Surrogate-model predictions

titanium aluminide (101)/ζ-Fe2N-structured dimolybdenum carbide (101) stack
functional: ML-r2SCAN+rVV10
remark: this method has passed no lab check, and failed one on pairs that react
interface separation energy: 4.27 J/m2

Pnnm Pd2B(010) on R-3c InF3(01-12)
functional: ML-r2SCAN+rVV10
remark: this method failed a lab check: work of separation
work of separation per unit area: 0.99 J/m2

Ta(110) on LiCl(110) (rock salt structure)
functional: ML-r2SCAN+rVV10
remark: this method failed a lab check: a work of adhesion's change between two substrates
interface separation energy: 0.72 J/m2

indium(001) with a titanium trialuminide (001) overlayer
functional: ML-r2SCAN+rVV10
work of separation per unit area: 2.05 J/m2

manganese(II) fluoride (100) with a rhodium silicide (110) overlayer
functional: ML-r2SCAN+rVV10
remark: this method failed a lab check: work of separation
work of separation per unit area: 0.78 J/m2

P42/nmc ZrO2(100) on P2/c ScNbO4(110)
functional: ML-r2SCAN+rVV10
work of separation per unit area: 3.17 J/m2

dititanium oxide (10-10) with a ruthenium diboride (001) overlayer
functional: ML-r2SCAN+rVV10
work of separation per unit area: 6.39 J/m2

zirconium nitride (100) with a mercury polonide (100) overlayer
functional: ML-r2SCAN+rVV10
work of separation per unit area: 1.81 J/m2

sodium bifluoride (01-12) with a titanium trialuminide (112) overlayer
functional: ML-r2SCAN+rVV10
remark: this method failed a lab check: work of separation
work of separation per unit area: 0.57 J/m2

neodymium monotelluride (100) with a LaCu2(10-11) overlayer
functional: ML-r2SCAN+rVV10
work of separation per unit area: 1.31 J/m2

Ti5Al2C3(0001) with a Gd2BiO2(001) overlayer
functional: ML-r2SCAN+rVV10
work of separation per unit area: 3.42 J/m2

Pm-3m Ni3Ge(111) on I4/mmm Hf3Te2(001)
functional: ML-r2SCAN+rVV10
work of separation per unit area: 0.96 J/m2

ScRh3(100) with a niobium-tin(100) overlayer
functional: ML-r2SCAN+rVV10
work of separation per unit area: 5.35 J/m2

ThGe(100) with a Ni3Ge(111) overlayer
functional: ML-r2SCAN+rVV10
work of separation per unit area: 2.87 J/m2

lithium chloride (100) with a dicalcium silicate (100) overlayer
functional: ML-r2SCAN+rVV10
work of separation per unit area: 0.78 J/m2

P63/mmc SrCuAs(0001) on Pmn21 Ag3PS4(010)
functional: ML-r2SCAN+rVV10
work of separation per unit area: 0.87 J/m2

Fm-3m NaCl(100) on Fm-3m CaO(100)
functional: ML-r2SCAN+rVV10
work of separation per unit area: 0.34 J/m2

CdZnTe2(001) [zincblende (100)] with a calcium peroxide (001) overlayer
functional: ML-r2SCAN+rVV10
work of separation per unit area: 0.38 J/m2

nickel(100) with a zirconium silicon sulfide (001) overlayer
functional: ML-r2SCAN+rVV10
work of separation per unit area: 2.6 J/m2

lanthanum phosphide (100) with a zinc antimonate (100) overlayer
functional: ML-r2SCAN+rVV10
work of separation per unit area: 1.58 J/m2

scandium(0001)/wurtzite-structured zinc oxide (11−20) stack
functional: ML-r2SCAN+rVV10
remark: this method failed a lab check: a work of adhesion's change between two substrates
interface separation energy: 3.77 J/m2

aluminum arsenide (100) with a Nb3Te(100) overlayer
functional: ML-r2SCAN+rVV10
remark: this method failed a lab check: work of separation
work of separation per unit area: 2.43 J/m2

aluminum phosphide (110) with a copper(I) chloride (110) overlayer
functional: ML-r2SCAN+rVV10
work of separation per unit area: 1.36 J/m2

R3m NiS(02-21) on P4/mmm TiAl(101)
functional: ML-r2SCAN+rVV10
work of separation per unit area: 3.12 J/m2

molybdenum phosphide (10-11) with a palladium silicide (0001) overlayer
functional: ML-r2SCAN+rVV10
work of separation per unit area: 3.08 J/m2

tantalum disilicide (10-10) with a platinum diselenide (0001) overlayer
functional: ML-r2SCAN+rVV10
work of separation per unit area: 1.33 J/m2

tantalum hemicarbide (0001) with a NbRh3(100) overlayer
functional: ML-r2SCAN+rVV10
work of separation per unit area: 6.15 J/m2

Pm-3m LaPd3(110) on Imm2 Cu2GeTe3(010)
functional: ML-r2SCAN+rVV10
work of separation per unit area: 1.82 J/m2

dinickel germanide (001) with a zirconium digermanide (010) overlayer
functional: ML-r2SCAN+rVV10
work of separation per unit area: 3.9 J/m2

zinc germanium arsenide (110) with a lithium fluoride (100) overlayer
functional: ML-r2SCAN+rVV10
work of separation per unit area: 0.2 J/m2

niobium arsenide (001) with a zirconium nitride (100) overlayer
functional: ML-r2SCAN+rVV10
work of separation per unit area: 2.7 J/m2

calcium(001)/calcium hexaboride-structured yttrium hexaboride (111) stack
functional: ML-r2SCAN+rVV10
remark: this method has passed no lab check, and failed one on pairs that react
interface separation energy: 1.48 J/m2